{"formula": "ordered NiSn0.5Ge0.5", "sg": "No. 187", "xc": "ML-r2SCAN", "ħω_p [eV]": 6.7}
{"formula": "glassy SnWTe (atomic ratio Sn:W:Te = 81:9:10)", "xc": "ML-r²SCAN+rVV10", "remark": "a learned potential made the glass", "volumetric mass density [g/cm³]": 6.5}
{"formula": "amorphous As18Se57Te25", "xc": "ML-r²SCAN+rVV10", "remark": "a learned potential made the glass", "elastic modulus [GPa]": 15}
{"formula": "Ni2AgGe3 (011) surface", "sg": "No. 62", "xc": "ML-RPBE", "adsorption energy of atomic hydrogen at the GGA-RPBE level [eV]": 0.0}